Estimates for ideal, clean interfaces

1. P-6m2 WC(10-11) on I41/amd TiO2(101): surrogate r²SCAN+rVV10 (remark: this method failed a lab check: work of separation) work of separation per unit area 2.15 J m⁻²
2. cubic Ir2P(110) on rhombohedral CaSnO3(0001): surrogate r²SCAN+rVV10 (remark: this method failed a lab check: work of separation) work of separation per unit area 0.56 J m⁻²
3. cubic SnF3(110) on hexagonal InN(11-20): surrogate r²SCAN+rVV10 work of separation per unit area 0.87 J m⁻²
4. P63/mmc TiSe(10-10) on P6/mmm NbB2(11-20): surrogate r²SCAN+rVV10 work of separation per unit area 2.32 J m⁻²
5. I4/mmm TiAl3(001) on Pm-3m TiRu(110): surrogate r²SCAN+rVV10 work of separation per unit area 4.08 J m⁻²
6. tetragonal NbP(103) on trigonal AgScSe2(10-10): surrogate r²SCAN+rVV10 (remark: this method failed a lab check: work of separation) work of separation per unit area 0.94 J m⁻²
7. orthorhombic HfSi2(010) on cubic Pb(100): surrogate r²SCAN+rVV10 work of separation per unit area 2.06 J m⁻²
8. Fm-3m TaC(100) on I-42d AgGaTe2(103): surrogate r²SCAN+rVV10 (remark: this method failed a lab check: work of separation) work of separation per unit area 0.75 J m⁻²
9. cubic Ni3Si(110) on monoclinic TiS3(001): surrogate r²SCAN+rVV10 (remark: this method failed a lab check: work of separation) work of separation per unit area 2.55 J m⁻²
10. orthorhombic V6Si5(010) on tetragonal Gd2BiO2(001): surrogate r²SCAN+rVV10 work of separation per unit area 2.41 J m⁻²
11. hexagonal Zr(0001) on cubic Yb(111): surrogate r²SCAN+rVV10 work of separation per unit area 2.26 J m⁻²
12. tetragonal CdAs2(100) on trigonal BaMg2Sb2(0001): surrogate r²SCAN+rVV10 work of separation per unit area 0.83 J m⁻²